| compound | symmetry | theory | result |
|---|---|---|---|
| ScHfIr4Si2 | Amm2 | ML-DFT (r2SCAN) | bare plasma frequency ω_pl 3.41 eV |
| Sr9Ca3Mg4In12Ga8 | #189 | ML-DFT (r2SCAN) | bare plasma frequency ω_pl 2.43 eV |
| Ti6Ni3PtRh4Au2 | C2 | ML-DFT (r2SCAN) | bare plasma frequency ω_pl 2.40 eV |
| La2Zn5Si | #63 | ML-DFT (r2SCAN) | bare plasma frequency ω_pl 2.58 eV |
| Ho2Pt | Pnma | ML-r²SCAN, from the Fermi surface | ⟨ħω_p⟩ 2.60 eV |
| Dy2Sc2Ga2O | #139 | ML-DFT (r2SCAN) | bare plasma frequency ω_pl 1.52 eV |
| W2AgZn9 | #123 | ML-DFT (r2SCAN) | bare plasma frequency ω_pl 4.28 eV |
| BaIn3Fe2Ni2N5 | #125 | ML-DFT (r2SCAN) | bare plasma frequency ω_pl 1.75 eV |
| Sc2Ta6Cr4GaC10 | P3m1 | ML-DFT (r2SCAN) | bare plasma frequency ω_pl 1.98 eV |
| Sr2Cu5In5 | Pmmm | ML-DFT (r2SCAN) | bare plasma frequency ω_pl 5.22 eV |
| ScRu2Al10 | #15 | ML-DFT (r2SCAN) | bare plasma frequency ω_pl 2.25 eV |
| Nb5Zr4Sb4 | I4/m | ML-DFT (r2SCAN) | bare plasma frequency ω_pl 2.60 eV |